Throughout this document, values are a machine-learned model's estimates of what the named functional would produce, not calculations or measurements. Some random noise has been added.

With exchange and correlation described by estimated r2SCAN+rVV10, the relaxed work of adhesion for Nb(110) bonded to ZrO2(100) (polar orthorhombic hafnia structure) with Al at 7.8 atoms per nm² in between (remark: this method failed a lab check: a work of adhesion's change between two substrates) is 1.7 J/m².
The estimated r2SCAN+rVV10 value of the relaxed film-substrate work of separation for the Pb(001)/NiSi(011) (MnP structure) stack with 9.1 N atoms per square nanometre between the layers (remark: this method has passed no lab check, and failed one on pairs that react) is about 1.1 J/m2.
This section concerns the Pt(001)/KCl(110) (rock salt structure) interface with a sheet density of 5.8e14 C atoms per cm² (remark: this method failed a lab check: a work of adhesion's change between two substrates), whose relaxed separation work in estimated r2SCAN+rVV10 is 0.5 J/m².
The value we adopt for the estimated r2SCAN+rVV10 relaxed film-substrate work of separation of an overlayer of Pb(111) on Hf-ended HfB2(0001) (aluminium diboride structure) with 5.2e14 H atoms per square centimetre at the buried interface (remark: this method has passed no lab check, and failed one on pairs that react) is 1.6 J/m2.
Applied to B-ended aluminium diboride-type VB2(0001) covered first with a sheet density of 9.3e14 Al atoms per cm² and then with Ir(111) (remark: not checked against measurements), estimated r2SCAN gives the work of separation (relaxed, with the impurity staying on whichever surface gives the lower energy) as about 2.9 J/m2.
Our estimated r2SCAN estimate of the work of separation for TiAl(101) in contact with β-YF3-type YF3(010) across an interface containing an amount of F equivalent to 0.94 ML (remark: not checked against measurements) is 0.0 J/m2.
Here the relaxed film-substrate work of separation for the Ag(111)-on-C40-type VSi2(11-21) interface carrying B at an areal density of 1.9 nm^-2 (remark: not checked against measurements) is given by estimated r2SCAN as 2.0 J/m2.
We consider a film of Bi(0001) on WO3(-101) (monoclinic tungsten trioxide structure) with an amount of S equivalent to 0.50 ML at the interface (remark: this method failed a lab check: a work of adhesion's change between two substrates), for which the estimated r2SCAN+rVV10 work of separation is 0.3 J/m2.
This section concerns an interface holding N at 0.56 monolayer coverage between Rh(001) and zircon-type ZrSiO4(101) (remark: this method failed a lab check: a work of adhesion's change between two substrates), whose relaxed adhesion energy (work per area to split the interface, minimized over which surface keeps the impurity) in estimated r2SCAN+rVV10 is 0.8 J/m².
If you need the relaxed separation work (lower of the values for leaving the impurity on the film or on the substrate) for a layer of Pb(001) on a substrate of LaB6(111) (calcium hexaboride structure) with 2.7 atoms/nm² of B sandwiched between them (remark: this method has passed no lab check, and failed one on pairs that react), estimated r2SCAN+rVV10 gives 1.12 J/m2.
With the estimated r2SCAN functional, the interfacial work of separation for W5Si3-type Mo5Si3(101) covered first with 1.9 atoms of F per square nanometre and then with Sn(100) (remark: not checked against measurements) works out to 1.3 J/m2.
The estimated r2SCAN prediction for the relaxed work of separation (cost per unit area of detaching the film, with the impurity on the more favourable face) of anti-rutile-type Ti2N(101) coated with Ag(111), with S at an areal density of 6.2 nm^-2 at the boundary (remark: not checked against measurements) is about 0.6 J/m2.
For the work of separation (relaxed separated slabs minus the joined interface, per unit area, with the impurity on its preferred side) for NiAl(110)/Ni2Si(210) (Co2Si structure) with a sheet density of 9.7e14 H atoms per cm² between film and substrate (remark: not checked against measurements), the estimated r2SCAN value is 1.6 J/m2.
At the estimated r2SCAN level, the work of separation (relaxed separated slabs minus the joined interface, per unit area, with the impurity on its preferred side) for Ir(111) deposited over H at 0.20 monolayer coverage on RuO2(101) (rutile structure) (remark: not checked against measurements) is 1.52 J/m².
For In(101)/Al-ended LiAlO2(101) (γ-LiAlO2 structure) with 7.2e14 atoms/cm² of Cl between film and substrate (remark: this method failed a lab check: a work of adhesion's change between two substrates), the estimated r2SCAN+rVV10 separation energy per unit area (after relaxation, impurity kept on the side that minimizes the energy) is 1.6 J/m2.
